Crystal & Functional & Remark & Result \\
\hline
amorphous B2Ti2O7 on Si & ML-r2SCAN with hybrid band edges & a learned potential made the glass; this method failed a lab check & electron barrier 0.65 eV \\
LaSi2 contact to AlSb(001) & ML-r²SCAN & - & interface energy -0.06 J/m² \\
amorphous Ga50Fe43La7 oxide & ML-r²SCAN & a learned potential made the glass & static dielectric constant 13.8 \\
amorphous Nb-doped Y2O3 (10 cation % Nb) & ML-r2SCAN with HSE06's shift & a learned potential made the glass; this method failed a lab check & predicted Tauc gap 4.63 eV \\